Task: estimate the ML model of a learned potential result for amorphous 63.9Al<sub>2</sub>O<sub>3</sub>–36.1SiO<sub>2</sub> (mol%).
Answer: density 2.77 g/cm³

Q: What does an ML model of a learned potential give for amorphous Si<sub>0.61</sub>Ta<sub>0.39</sub>O<sub>1.651</sub>N<sub>0.362</sub>?
A: The density is 4.37 g/cm³.

Q: What does an ML model of a learned potential give for amorphous Si54Sr37La9 oxide?
A: The density is 3.62 g/cm³.

Task: estimate the ML model of a learned potential result for amorphous As<sub>46</sub>Te<sub>54</sub>.
Answer: density 5.39 g/cm³